Estimates for ideal, clean interfaces

formula  method  remark  result
TiSi₂(010) (Cmcm) on top of tetragonal NiSi₃P₄(100)  ML-r²SCAN+rVV10  this method failed a lab check: work of separation  separation work 2.27 J/m2
hexagonal TaS₂(0001) on top of cubic YB₆(110)  ML-r²SCAN+rVV10  -  separation work 1.69 J/m2
HfGeO₄(112) (scheelite type)–AgMg(110) interface  ML-r²SCAN+rVV10  this method failed a lab check: a work of adhesion's change between two substrates  ideal work of separation (W_sep) 1.88 J/m2
tetragonal YB₄(001) on top of orthorhombic ZnSiN₂(010)  ML-r²SCAN+rVV10  this method failed a lab check: work of separation  separation work 2.94 J/m2
hexagonal Ta₅N₆(0001) on top of TaN(112̄0) (P6̄m2)  ML-r²SCAN+rVV10  -  separation work 3.09 J/m2
cubic YPd₃(110) on top of tetragonal KN₃(100)  ML-r²SCAN+rVV10  this method failed a lab check: work of separation  separation work 1.03 J/m2
hexagonal Ti₂AlC(0001) on top of cubic Rb₂O(110)  ML-r²SCAN+rVV10  this method failed a lab check: work of separation  separation work 2.01 J/m2
Mn5Si3-type Ti₅Si₃(0001) on top of cubic TiW(111) [bcc (111)]  ML-r²SCAN+rVV10  -  separation work 5.02 J/m2
cubic MgPd(110) on top of cubic GaSb(100)  ML-r²SCAN+rVV10  this method failed a lab check: work of separation  separation work 1.77 J/m2
rutile-type IrO₂(101) on top of orthorhombic Na₂PtO₂(001)  ML-r²SCAN+rVV10  this method failed a lab check: work of separation  separation work 1.22 J/m2
cubic Laves phase LuIr₂(111) on top of hexagonal Cd(0001)  ML-r²SCAN+rVV10  -  separation work 2.54 J/m2
orthorhombic WP₂(010) on top of face-centered cubic Rh(110)  ML-r²SCAN+rVV10  -  separation work 4.05 J/m2
cubic TaC(100) on top of orthorhombic inverse perovskite Sr₃SiO(010)  ML-r²SCAN+rVV10  this method failed a lab check: work of separation  separation work 1.27 J/m2
tetragonal BaTe₃(100) on top of tetragonal Th₂N₂Te(101)  ML-r²SCAN+rVV10  -  separation work 0.55 J/m2
cubic YP(100) on top of orthorhombic Mo₂C(101)  ML-r²SCAN+rVV10  -  separation work 2.23 J/m2
orthorhombic WP₂(010) on top of tetragonal CuAl₂(101)  ML-r²SCAN+rVV10  -  separation work 1.76 J/m2
Ce(111) on C-ended W2C(110) (ζ-Fe2N structure)  ML-r²SCAN+rVV10  this method has passed no lab check, and failed one on pairs that react  ideal work of separation (W_sep) 4.11 J/m2
tetragonal Ta₂B(001) on top of tetragonal W₂B(001)  ML-r²SCAN+rVV10  -  separation work 7.78 J/m2
hexagonal YGa₂(0001) on top of hexagonal Tb(101̄1)  ML-r²SCAN+rVV10  -  separation work 2.49 J/m2
body-centered cubic Ta(110) on top of orthorhombic ZrGe₂(010)  ML-r²SCAN+rVV10  -  separation work 4.76 J/m2
cubic CaO(100) on top of rhombohedral FeBO₃(101̄1)  ML-r²SCAN+rVV10  -  separation work 1.33 J/m2
P2/c InNbO4(010) on C2/c LiTa3O8(110)  ML-r²SCAN+rVV10  -  separation work 0.76 J/m2
P21/m HfS3(001) on P63/mmc Na3As(10-10)  ML-r²SCAN+rVV10  -  separation work 0.38 J/m2
orthorhombic LaRh(010) on top of cubic CsBr(110)  ML-r²SCAN+rVV10  this method failed a lab check: work of separation  separation work 0.46 J/m2
Ca(111) on YB-ended YB2(11−21) (aluminium diboride structure)  ML-r²SCAN+rVV10  this method has passed no lab check, and failed one on pairs that react  ideal work of separation (W_sep) 1.93 J/m2
tetragonal Pd₄Se(110) on top of tetragonal TiAl(101)  ML-r²SCAN+rVV10  -  separation work 4.6 J/m2
Fm-3m Pt(111) on I4/mcm Mo5Ge3(110)  ML-r²SCAN+rVV10  -  separation work 4.7 J/m2
CaCu5-type YCo₅(101̄0) on top of cubic LiCl(100)  ML-r²SCAN+rVV10  this method failed a lab check: work of separation  separation work 0.55 J/m2
TiN(110) (rock salt type)–CoAl(110) interface  ML-r²SCAN+rVV10  this method has passed no lab check, and failed one on pairs that react  ideal work of separation (W_sep) 3.09 J/m2
rutile-type RuO₂(110) on top of cubic BaF₂(110)  ML-r²SCAN+rVV10  this method failed a lab check: work of separation  separation work 0.79 J/m2
SiC(100) (F4̄3m) on top of tetragonal Ag₂BaGeS₄(001)  ML-r²SCAN+rVV10  -  separation work 2.2 J/m2
P6322 Ni3N(0001) on P63/mcm Ta5N6(0001)  ML-r²SCAN+rVV10  -  separation work 3.42 J/m2